- Ni2PdSi2 (P4/mbm), (110) surface: ML-r2SCAN surface energy γ 1.60 J/m2